P-4m2 AlInAs2(100) [zincblende (110)] on Fd-3m Si(100), fit 3; ML-r2SCAN+rVV10 with HSE06 band edges; valence offset (film less substrate): -0.25 eV
ZnSe(100)/ferroelectric orthorhombic HfO2(110) heterojunction, lattice match 2; ML-r2SCAN+rVV10 with HSE06 band edges; valence offset (film less substrate): 2.60 eV
F-43m AlSb(110) on R-3c Cr2O3(01-12), fit 2; ML-r2SCAN+rVV10 with HSE06 band edges; valence offset (film less substrate): 2.67 eV
BeS(110)/Ta2O5(110) heterojunction; ML-r2SCAN+rVV10 with HSE06 band edges; valence offset (film less substrate): 1.62 eV
CaCN2(11-20)/La2SiO5(100) heterojunction; ML-r2SCAN+rVV10 with HSE06 band edges; valence offset (film less substrate): 1.57 eV
MgGeP2(001)/Cu2ZnSnSe4(001) heterojunction, lattice match 2; ML-r2SCAN+rVV10 with HSE06 band edges; valence offset (film less substrate): -0.29 eV
Pbam Pb3O4(100) on P21/c LaVO4(001), fit 2; ML-r2SCAN+rVV10 with HSE06 band edges; valence offset (film less substrate): 1.59 eV
InGaO3(10-10)/Pd3P2S8(0001) heterojunction, lattice match 2; ML-r2SCAN+rVV10 with HSE06 band edges; valence offset (film less substrate): 0.26 eV
TlI(001)/AlSb(110) heterojunction; ML-r2SCAN+rVV10 with HSE06 band edges; valence offset (film less substrate): -1.50 eV
YNbO4(010)/SrCaGe(101) heterojunction; ML-r2SCAN+rVV10 with HSE06 band edges; valence offset (film less substrate): -4.44 eV
MnF2(100)/Ca3VN3(100) heterojunction; ML-r2SCAN+rVV10 with HSE06 band edges; valence offset (film less substrate): -2.66 eV
PdS(001)/Ba2CaWO6(110) heterojunction; ML-r2SCAN+rVV10 with HSE06 band edges; valence offset (film less substrate): 1.74 eV